Estimates for ideal, clean interfaces

We ran surrogate r²SCAN+rVV10 on the pyrite-type PdSb2(110)/cubic CdTe(110) interface (remark: this method failed a lab check: work of separation) and found that its work of separation is 0.85 J m-2.